Calculated results with some random noise added

Crystal  Space group  Case  Functional  Remark  Result
m-hafnia  -  Ba_Hf-Mg_Hf  approximate HSE06  -  binding energy (isolated defects minus complex) for Fermi energy at the conduction band edge -0.21 eV
wurtzite GaN  P63mc  B on Ga's site next to interstitial Be  approximate HSE06  -  binding energy (isolated defects minus complex) for neutral pair from neutral constituents 1.93 eV
monoclinic IGZO  P2/m  V_Ga-V_O, an ordered alloy  approximate HSE06  v_Ga can rearrange into a lower defect  binding energy (isolated defects minus complex) for Fermi energy at the conduction band edge 2.21 eV
α-quartz silica  -  C_O-N_O  approximate HSE06  -  binding energy (isolated defects minus complex) for neutral pair from neutral constituents 1.81 eV